# Estimates from a network trained on simulations (not simulated directly)

According to ML-DFT-r2SCAN, Ho₆Sn₃Te₇Y₄ (010) (space group Pmmm) has a CO adsorption energy using the regularized-restored SCAN (r²SCAN) functional of -1.00 eV.
At the ML-DFT-r2SCAN level, Ge₅Pd₃Pr₂ (010) (space group Ibam) shows an E_ads(C) from r2SCAN of 3.36 eV.
At the ML model of the study of adsorption in HSE06+D4 (starting from r2SCAN's structures) level, the (0001) surface of Zr6Pb3C4 (space group R3m) shows an E_ads of OH (HSE06+D4) of 0.58 eV.
According to ML-RPBE, Ca₂SbTe (01-12) (space group R3m) has an E_ads(N) from RPBE of 0.83 eV.
According to ML-DFT-r2SCAN, CrNiV₄ (001) (space group P4/mmm) has an E_ads(F) from r2SCAN of -2.06 eV.
According to an ML model of the study of adsorption in HSE06+D4 (starting from r2SCAN+rVV10's structures), the (10-11) surface of Ca2La3Sn3 (space group P63/mcm) has an O* adsorption energy ΔE_ads (hybrid DFT, HSE06+D4) of -3.03 eV.
At the ML-RPBE level, magnesium silicon arsenide (100) (space group I-42d) shows an E_ads(N) from RPBE of 0.10 eV.
According to an ML model of the study of adsorption in HSE06+D4 (starting from r2SCAN+rVV10's structures), the (001) surface of Na2TiNi3HgCl14 (space group P2/m) has an E_ads of OH (HSE06+D4) of 2.07 eV.
According to an ML model of the study of adsorption in HSE06+D4 (starting from r2SCAN+rVV10's structures), the (110) surface of HoPd3Se4 (space group Pm-3n) has a S* adsorption energy ΔE_ads (hybrid DFT, HSE06+D4) of -0.53 eV.
According to an ML model of the study of adsorption in HSE06+D4 (starting from r2SCAN's structures), Co₈Mn₃Si₅ (110) (space group Pm-3m) has an E_ads of OH (HSE06+D4) of -0.86 eV.
At the ML model of the study of adsorption in HSE06 (starting from r2SCAN+rVV10's structures) level, the (001) surface of Fe5Pd3 (space group Cmmm) shows a ΔE_ads(CO) at the HSE06 level of -1.48 eV.
According to ML-RPBE, CuIrPt₆Si₄ (111) (space group P-43m) has an OH adsorption energy (RPBE) of -0.36 eV.
According to ML-DFT-r2SCAN, CaFeO₂₄P₆Sb₂V (10-11) (space group R3) has an OH adsorption energy using the regularized-restored SCAN (r²SCAN) functional of 0.04 eV.
According to ML-RPBE, Ge₂HfZr₃ (0001) (space group P-3m1) has an E_ads(H) from RPBE of -1.20 eV.
At the ML-RPBE level, the (010) surface of V2Rh3Ir3 (space group Pm) shows an E_ads(H) from RPBE of -0.59 eV.
At the ML-DFT-r2SCAN level, platinum dialuminide (110) (space group Cmmm) shows an E_ads(H) from r2SCAN of -0.39 eV.